# Output of a DFT surrogate (not calculations)

Formula  Symmetry  Case  Method  Remark  Result
(ZnO)0.511(GeO2)0.245(SnO2)0.181(In2O3)0.064 glass  -  -  ML-DFT-r2SCAN  a learned potential made the glass  static relative permittivity 12.8
Ac3LiO14Sb2Ti2  No. 1  -  ML-DFT-r2SCAN  -  κL (avg., isotopically pure, 300 K, r2SCAN-BTE) 2.16 W/m-K
In-doped Mo at 600 K  -  -  ML-DFT-r2SCAN  -  intergranular segregation free energy -0.93 eV
junction between In0.3125Ga0.6875As and In0.125Ga0.875P on a (001) AlP0.125Sb0.875 substrate  -  -  ML-HSE06 with spin–orbit coupling  this method failed a lab check  conduction band lineup (second layer measured from the first layer) 0.36 eV
Au(111)/Sr2TiO4(001) interface  -  -  ML-r²SCAN+rVV10 with HSE06 band edges  -  Schottky barrier height for electrons 2.09 eV
Sc  Im-3m  dilute Ag solute  ML-DFT-r2SCAN  -  impurity solution energy relative to its pure element -0.27 eV
Li2NpSeTe2  No. 4  -  ML-DFT-r2SCAN  -  effective mass (holes) 1.48 m_e
neodymium tungsten oxide (Nd2W2O7)  No. 2  -  ML-r²SCAN+U  -  bulk modulus K 167 GPa
Hf0.84Al0.16O0.805N0.743 glass  -  -  ML-r²SCAN+rVV10  a learned potential made the glass  elastic modulus 168 GPa
HfMgO12Si3Sr3  No. 206  -  ML-r²SCANh  -  ΔEf -3.32 eV atom⁻¹
junction between In0.1875Ga0.8125As0.1875Sb0.8125 and InAs0.125P0.875 on a (001) InP substrate  -  -  ML-HSE06 with spin–orbit coupling  this method failed a lab check  conduction band lineup (second layer measured from the first layer) -0.34 eV
lithium ytterbium manganese sulfide (Li8Yb7MnS16)  No. 8  -  ML-r²SCAN+rVV10  -  bulk modulus K 53 GPa